Surrogate-model predictions

When the first-neighbour pair formed by substitutional Ag on the Ga site and an empty Ga lattice site in wurtzite GaN (P63mc) is calculated with ML-estimated HSE06 (remark: shallow levels aren't counted), the ε(+1/0) measured down from the conduction band edge is 2.31 eV.
When the C_i defect with S substituting for O as its nearest neighbour in β-Ga2O3 is calculated with ML-estimated HSE06 (remark: shallow levels aren't counted), the depth of the +1/0 level below the CBM is 0.99 eV.
When a pair made of vanadium in an interstitial position and the carbon vacancy in 4H-silicon carbide is calculated with ML-estimated hybrid DFT (HSE06), the binding energy (positive if they attract) (v_C(+2) + vanadium_i(+1) → v_C–vanadium_i(+3)) is 1.32 eV.
We ran ML-HSE06 on Be on In's site next to interstitial Cr in bixbyite In2O3 (remark: shallow levels aren't counted) and found that its depth of the +2/+1 level below the CBM is 0.74 eV.
We ran surrogate HSE06 on one As atom in place of a host N atom and a single Al atom replacing B on neighbouring sites in h-BN (P63/mmc) and found that its complex binding energy with E_F at the conduction band's bottom is 1.08 eV.
We ran surrogate HSE06 on B on Hf's site next to Lu on Hf's site in monoclinic HfO2 and found that its pair binding energy at total charge -3 is -0.14 eV.
When As on In's site next to Se on P's site in zinc-blende InP (F-43m) is calculated with ML-estimated HSE06 (remark: shallow levels aren't counted), the ε(+2/+1) − E_V is 0.02 eV.
We ran surrogate HSE06 on a complex of Au on the C site and P at a C site in diamond and found that its binding energy in the neutral charge state is 4.95 eV.
When interstitially diffusing Lu, q = +3 in Al2O3 (R-3c) (corundum) is calculated with ML-estimated HSE06, the migration energy is 3.86 eV.
We ran ML-predicted HSE06 on the V_Sc-Cu_i pair in cubic Sc2O3 (Ia-3) and found that its binding energy of the complex formed via v_Sc(-3) + Cu_i(+1) → v_Sc–Cu_i(-2) is 2.37 eV.
We ran ML-estimated HSE06 on the Mn_Al-Re_Al complex in rhombohedral LaAlO3 (R-3c) (remark: shallow levels aren't counted) and found that its +4/+3 charge-state transition energy above the VBM is 1.87 eV.
We ran ML-HSE06 on Se substituting for P next to Sn replacing a Ga atom in 3C-GaP and found that its binding energy associated with Se_P(+1) + Sn_Ga(+1) → Se_P–Sn_Ga(+2) is -0.57 eV.